| compound | space group | functional | room-temperature resistivity [μΩ cm] |
|---|---|---|---|
| Se5Rh3 | Im-3m, #229 | ML-DFT-PBEsol | 108 |
| barium monosilicide (BaSi) | Cmcm, #63 | ML-DFT (r2SCAN) | 64 |
| SrZn2Al2 | P4/nmm, #129 | ML-DFT (r2SCAN) | 12 |
| Sr5Y3AgP6Rh7 | P1 | ML-DFT (r2SCAN) | 83 |
| ZrPtAl | P-62c | ML-DFT (r2SCAN) | 180 |
| AuAl12 | Im-3, #204 | ML-PBEsol + SOC | 9 |
| MgTaOs2 | Fm-3m, #225 | ML-DFT (r2SCAN) | 8 |
| Sc3Ag3Sb2S7 | P-3m1, #164 | ML-DFT (r2SCAN) | 55 |
| Ti3MnPd10Au3 | I4/mcm, #140 | ML-DFT (r2SCAN) | 25 |
| La14TaAl2Rh6 | P4/mmm, #123 | ML-DFT (r2SCAN) | 181 |
| PbTiSe2 | R-3m, #166 | ML-DFT (r2SCAN) | 53 |
| Ce4PdGa12 | Im-3m, #229 | ML-DFT-PBEsol | 44 |
| Li2NbSn | F-43m | ML-DFT (r2SCAN) | 44 |
| ZrTi5O5 | Pc, #7 | ML-DFT (r2SCAN) | 76 |
| Pd5InAl | P4/mmm, #123 | ML-DFT-PBEsol | 8 |
| AlIr2 | Immm, #71 | ML-DFT (r2SCAN) | 14 |
| CeCoHf4 | Pmma | ML-DFT (r2SCAN) | 102 |
| NbPd7 | I4/mmm | ML-DFT-PBEsol | 16 |
| Ba5RhAg | P2_1/m, #11 | ML-DFT (r2SCAN) | 111 |
| NiCuGaSi | P4_2/ncm, #138 | ML-DFT (r2SCAN) | 12 |
| Hf12Mn9Ni2Ru | P4/mmm, #123 | ML-PBEsol + SOC | 41 |
| GeMo | Fd-3m, #227 | ML-PBEsol + SOC | 43 |
| YSiB | P-6m2, #187 | ML-PBEsol + SOC | 16 |
| FeCa2Si2 | I4/mmm, #139 | ML-DFT (r2SCAN) | 63 |
| YCu4Ga6 | I-42m, #121 | ML-DFT (r2SCAN) | 24 |
| RuPd3Ge8 | P2/m | ML-DFT (r2SCAN) | 32 |
| WNiRu | Pmn2_1, #31 | ML-DFT (r2SCAN) | 34 |
| Y2VMoSi2C | Cm, #8 | ML-DFT-PBEsol | 63 |
| YSc3Al3GaTe4 | P-3m1, #164 | ML-DFT (r2SCAN) | 44 |
| Pr6Ta10Cu5Ir9 | Ibam, #72 | ML-DFT (r2SCAN) | 119 |
| Pr2Mg2CdIn7 | P2_12_12, #18 | ML-DFT (r2SCAN) | 27 |
| LaRh2As2 | P4/nmm, #129 | ML-DFT (r2SCAN) | 60 |